Machine-learned estimates follow: all values approximate what the named method would give, and none is a calculation or measurement. Some random noise has been added.

For the work of separation for a film of Co(0001) on VB(111) (CrB structure) with Cl impurities at 8.6e14 cm⁻² at the interface (remark: not checked against measurements), the ML-r2SCAN value is 0.4 J/m2.
ML-r2SCAN+rVV10 puts the work of adhesion (energy per area to part the interface into relaxed surfaces, leaving the impurity where the energy is lower) for the Zn(0001)/β-YF3-type YF3(010) junction incorporating C at 11.7 atoms per nm² (remark: this method failed a lab check: a work of adhesion's change between two substrates) at 0.4 J/m².
The ML-r2SCAN functional places the work of separation (relaxed separated slabs minus the joined interface, per unit area, with the impurity on its preferred side) for the NiAl(110)/N-ended tungsten carbide-type TaN(10-12) boundary decorated with S at 8.0 atoms per nm² (remark: not checked against measurements) at about 0.5 J/m².
If you need the work of separation for a layer of Au(001) on a substrate of CaMoO4(001) (scheelite structure) with S impurities at 9.2e14 cm⁻² sandwiched between them (remark: not checked against measurements), ML-r2SCAN gives about 0.0 J/m2.
Question: For the TiAl(101)-on-TaB(111) (CrB structure) interface carrying an amount of C equivalent to 0.79 ML (remark: not checked against measurements), what is the relaxed adhesion energy (work per area to split the interface, minimized over which surface keeps the impurity) in ML-r2SCAN? Answer: about 3.95 J/m2.
